Estimated by a model fitted to DFT

Ti(0001)/SrSnO<sub>3</sub>(001) by ML-estimated r2SCAN+rVV10 (remark: this method failed a lab check: a work of adhesion's change between two substrates) -> separation work 4.95 J m⁻²
MgAg(100) covered by PrMg<sub>2</sub>(111) by ML-estimated r2SCAN+rVV10 -> ideal work of separation (W<sub>sep</sub>) 1.99 J m⁻²
TlErS<sub>2</sub>(0001) covered by CaCd<sub>2</sub>Sb<sub>2</sub>(0001) by ML-estimated r2SCAN+rVV10 -> ideal work of separation (W<sub>sep</sub>) 0.31 J m⁻²
CaZn<sub>2</sub>As<sub>2</sub>(0001) covered by SnSb<sub>2</sub>Te<sub>4</sub>(0001) by ML-estimated r2SCAN+rVV10 -> ideal work of separation (W<sub>sep</sub>) 0.48 J m⁻²
GaAsO<sub>4</sub>(0001) covered by SrTl(111) by ML-estimated r2SCAN+rVV10 (remark: this method failed a lab check: work of separation) -> ideal work of separation (W<sub>sep</sub>) 2.49 J m⁻²
RbHoS<sub>2</sub>(10-14) covered by Ti(10-10) by ML-estimated r2SCAN+rVV10 (remark: this method failed a lab check: work of separation) -> ideal work of separation (W<sub>sep</sub>) 1.69 J m⁻²
P-3m1 CaCd2P2(0001) on Fm-3m Cs2PtCl6(111) by ML-estimated r2SCAN+rVV10 -> ideal work of separation (W<sub>sep</sub>) 0.56 J m⁻²
Li(110)/VN(110) by ML-estimated r2SCAN+rVV10 (remark: this method has passed no lab check, and failed one on pairs that react) -> separation work 2.48 J m⁻²
I4/mmm Th2N2Te(103) on Fm-3m SnF3(110) by ML-estimated r2SCAN+rVV10 -> ideal work of separation (W<sub>sep</sub>) 1.18 J m⁻²
P4/nmm CaHBr(001) on I4/mcm SrS2(112) by ML-estimated r2SCAN+rVV10 -> ideal work of separation (W<sub>sep</sub>) 0.26 J m⁻²
SrNiF<sub>6</sub>(11-20) covered by NiB(010) by ML-estimated r2SCAN+rVV10 (remark: this method failed a lab check: work of separation) -> ideal work of separation (W<sub>sep</sub>) 1.92 J m⁻²
YIr<sub>2</sub>(111) covered by Cu<sub>3</sub>Au(111) by ML-estimated r2SCAN+rVV10 -> ideal work of separation (W<sub>sep</sub>) 3.29 J m⁻²
Y<sub>2</sub>BiO<sub>2</sub>(001) covered by FeCo(110) by ML-estimated r2SCAN+rVV10 -> ideal work of separation (W<sub>sep</sub>) 2.75 J m⁻²
BaAgP(0001) covered by Sr<sub>2</sub>NI(10-14) by ML-estimated r2SCAN+rVV10 -> ideal work of separation (W<sub>sep</sub>) 0.48 J m⁻²
NbP(101) covered by IrGe<sub>4</sub>(0001) by ML-estimated r2SCAN+rVV10 -> ideal work of separation (W<sub>sep</sub>) 2.82 J m⁻²
SiSe<sub>2</sub>(110) covered by Sr<sub>2</sub>Ta<sub>2</sub>O<sub>7</sub>(010) by ML-estimated r2SCAN+rVV10 -> ideal work of separation (W<sub>sep</sub>) 0.25 J m⁻²
triclinic HfZrO<sub>4</sub>(001) [baddeleyite (001)] covered by TlCl(100) by ML-estimated r2SCAN+rVV10 -> ideal work of separation (W<sub>sep</sub>) 0.35 J m⁻²
NdOCl(001) covered by AlO<sub>2</sub>H(100) by ML-estimated r2SCAN+rVV10 -> ideal work of separation (W<sub>sep</sub>) 0.32 J m⁻²
Fddd TiGe2(010) on Fm-3m La(100) by ML-estimated r2SCAN+rVV10 -> ideal work of separation (W<sub>sep</sub>) 2.47 J m⁻²
Si(111) covered by CsPbF<sub>3</sub>(100) by ML-estimated r2SCAN+rVV10 -> ideal work of separation (W<sub>sep</sub>) 1.15 J m⁻²
P-62m Pd2Ge(10-10) on Fm-3m Rb2O(111) by ML-estimated r2SCAN+rVV10 (remark: this method failed a lab check: work of separation) -> ideal work of separation (W<sub>sep</sub>) 0.67 J m⁻²
I4/mcm Mo5Si3(110) on Fm-3m HfO2(110) by ML-estimated r2SCAN+rVV10 (remark: this method failed a lab check: work of separation) -> ideal work of separation (W<sub>sep</sub>) 1.84 J m⁻²
Ni(001)/Sr-ended SrZrO<sub>3</sub>(010) by ML-estimated r2SCAN+rVV10 (remark: this method failed a lab check: a work of adhesion's change between two substrates) -> separation work 1.45 J m⁻²
P4/nmm CaHBr(001) on F-43m AlAs(110) by ML-estimated r2SCAN+rVV10 -> ideal work of separation (W<sub>sep</sub>) 0.24 J m⁻²